Compound & Space group & System & Functional & Remark & Result \\
\hline
monoclinic Pt$_3$Si(110)/tetragonal AlGaAs$_2$(112) [zincblende (110)] junction, lattice match 4 & - & - & ML-r2SCAN+rVV10 & this method failed a lab check & work of separation 2.09 J/m² \\
Fr$_5$RbH$_6$ & C2/m & - & ML-r²SCAN & - & hole mass 0.77 m_e \\
Ta$_3$W$_2$Ni$_4$ & R-3m & - & ML-r²SCAN & - & plasma frequency 2.60 eV \\
Cr$_3$Ag$_{12}$MoS$_{16}$ & R-3m & - & ML-r²SCAN & - & phonon-limited resistivity at 300 K 159 μΩ cm \\
Y12Fe6Zn & Im-3 & (211) surface & ML-RPBE & - & adsorption energy of H by RPBE -0.86 eV \\
Pt(111)/single-layer phosphorene junction & - & - & ML-r2SCAN+rVV10 & - & unrelaxed work of separation 2.96 J/m² \\
rhombohedral MoS$_2$(0001)/rhombohedral Y$_6$WO$_{12}$(01-12) junction & - & - & ML-r2SCAN+rVV10 & this method failed a lab check & work of separation 0.48 J/m² \\
TiSn$_7$O$_{16}$ & Immm & (010) surface, from the bulk band edges & ML-r²SCAN & - & ionization energy 8.11 eV \\
Cd2BiCl2 & P21/c & - & ML-HSE & - & estimated band gap 1.24 eV \\
CsAsS$_3$ & P2$_1$ & (100) surface & ML-r2SCAN+rVV10 & - & ionization energy 5.18 eV \\
CuAlHf$_2$N$_4$ & P3m1 & La-on-Hf substitution (La$_{\mathrm{Hf}}$) & ML-HSE & further charges may be stable & transition level above valence band (+1/0) 0.01 eV \\
B23Si2As12P11 & Cm & (102) surface & ML-r²SCAN & - & surface energy 1.66 J/m2 \\
non-crystalline gallium-germanium-antimony-selenium (29 at.% Ga, 28 at.% Ge, 4 at.% Sb and 39 at.% Se) & - & - & ML-r²SCAN & a learned potential made the glass & static dielectric constant 17.2 \\
Ir2Si on InP(110) & - & - & ML-r²SCAN & - & interface energy 0.81 J/m² \\
Hf3CN2 & C2/c & - & ML-r²SCAN & - & phonon-limited resistivity at 300 K 13.3 μΩ cm \\
NdGa2Al(BO3)4 & C2 & at 300 K & ML-r²SCAN & - & isotopically pure lattice thermal conductivity 6.2 W/(m K) \\
Pt$_3$Sn(111)/single-layer WSi$_2$N$_4$ junction & - & - & ML-r2SCAN+rVV10 with HSE06 band edges & this method failed a lab check & electron barrier 1.56 eV \\
TlYTe$_2$ & R-3m & at a temperature of 300 K & ML-r2SCAN+rVV10 & - & isotopically pure lattice thermal conductivity 1.34 W/(m K) \\
LaAuO$_3$ & Pbcm & (010) surface & ML-r²SCAN & - & ionization energy 5.50 eV \\
SrMg$_4$Hg$_2$TeSe$_6$ & P-1 & - & ML-r2SCAN+rVV10 & - & static permittivity 11.8 \\
non-crystalline Hf$_{14.4}$Zr$_{8.6}$Al$_{5.8}$Ti$_{5.5}$O$_{65.7}$ & - & - & ML-r2SCAN+rVV10 & a learned potential made the glass & Young's modulus 143 GPa \\
Mo$_2$Ir$_2$Ru$_2$Rh & Pmmm & - & ML-GGA-PBEsol & - & shear modulus 196 GPa \\
P$_4$Ni$_3$V$_3$Sb$_2$O$_{16}$ & C2/m & - & ML-r2SCAN+U & - & energy of formation -1.97 eV/atom \\
Hf3Au & Pm-3n & (111) surface & ML-r²SCAN & - & work function 3.57 eV \\